ML-r²SCAN+rVV10 predicts that CuYBaO3 (Cmcm) has a highest longitudinal phonon frequency at gamma of 687 cm-1.
ML-DFT (r2SCAN) predicts that Zn4ScSiGe3Te (Imma) has a wavelength (dip in reflectance) of 527 nm.
ML-DFT (r2SCAN) predicts that ZnSi2O5 (C2/c) has a reflectance below the gap of 0.0609.
ML-PBEsol+U, on the structure from r²SCAN+U, of the electrons alone, at long wavelengths gives Fe2TaGe4SbO16 (C2/m) a birefringence of 0.148.
ML-r²SCAN+rVV10 gives GaRb3As2 (C2/c) (for T = 300 K) a median lifetime (heat carriers) of 6.4 ps.
ML-r²SCAN+rVV10 predicts that Mo6H6CdN4 (P-1) has a transverse sound speed of 3.27 km/s.
ML-DFT (r2SCAN) gives Ta2YCsO7 (P4/mmm) a r2SCAN gap without the coupling of 2.88 eV.
ML-r²SCAN+U+rVV10 shifted to the HSE06 gap gives Tl9Mn2Mg3Na6Br25 (I4/mcm) a refractive index at 589 nm (along c) of 2.05.